Neural-network predictions (not calculations)

an ML model of the study of a defect (r²SCAN, against HSE06's band edges) run on Sn3GeO8 (Immm), interstitial Sb (remark: further charges may be stable) finished: E_f(defect) at E_F = (E_V + E_C)/2 for the most favorable chemical potentials = 0.6 eV
ML-r²SCAN with HSE06 band edges run on Pt₃CdO₇ (P2₁/m), Cl at the O position, in the growth that favours it most (remark: further charges may be stable) finished: defect formation energy at mid-gap = 2.4 eV
an ML model of the study of a defect (r²SCAN, against HSE06's band edges, with one trapped carrier's self-interaction removed) run on NbZn₂LaN₄ (P3₁21), Zr at the Nb position (remark: further charges may be stable) finished: E_f(defect) at E_F = (E_V + E_C)/2 for the most favorable chemical potentials = 0.8 eV
ML-r²SCAN with HSE06 band edges run on Cd3Ti2O7 (Cmc21), Ti vacancy, in the growth that favours it most (remark: further charges may be stable) finished: defect formation energy at mid-gap = 3.6 eV
ML-r²SCAN with HSE06 band edges run on Ta2Tl2Cl9F3 (I4/mmm), interstitial F, in the growth that favours it most (remark: further charges may be stable) finished: defect formation energy at mid-gap = 1.1 eV
ML-r²SCAN with HSE06 band edges run on high-barium disilicate, As at the Si position, in the growth that favours it most (remark: further charges may be stable) finished: defect formation energy at mid-gap = 1.4 eV
ML-r²SCAN with HSE06 band edges run on SnGeO₄ (I4₁md), F at the O position, in the growth that favours it most (remark: further charges may be stable) finished: defect formation energy at mid-gap = -0.9 eV
ML-r²SCAN with HSE06 band edges run on Be5Te3Se2 (I-4m2), Mn on Te's site, in the growth that favours it most (remark: further charges may be stable) finished: defect formation energy at mid-gap = 3.0 eV